Surrogate-model predictions

Formula	Space group	System	Functional	Result
Ga2O3	C2/m	substitutional P on the Ga sublattice diffusing with a Ga vacancy [-1], β-phase	estimated HSE06	migration barrier 3.52 eV
cubic GaP	-	Te on P's site next to Te on P's site	ML-predicted HSE06	binding energy (positive if they attract) (Te_P(+1) + Te_P(+1) → Te_P–Te_P(+2)) -0.41 eV
Y2O3	Ia-3	interstitial B atoms, q = +3, bixbyite	ML-estimated r2SCAN	long-range migration barrier 1.73 eV
β-Si3N4	-	La on Si's site next to a vacancy of N	ML-estimated HSE06	binding energy (positive if they attract) (Fermi level at the conduction band's bottom) 0.69 eV
HfSiO4	I41/amd	Cl atom occupying an O site paired with La replacing a Hf atom	ML-estimated HSE06	binding energy of the complex formed via Cl_O(+1) + La_Hf(0) → Cl_O–La_Hf(+1) 0.6 eV
4H-SiC	-	Sc_C bound to a nearest-neighbour C vacancy, q = +1	surrogate r2SCAN	migration barrier 5.73 eV
WS2	P63/mmc	0 state of As atom at an interstitial site, bulk 2H	ML-predicted r2SCAN	migration enthalpy 0.74 eV
zinc-blende AlAs	F-43m	complex of one Co atom in an interstitial position and the Al vacancy at nearest-neighbour separation	ML-estimated HSE06	binding energy of the neutral pair 2.42 eV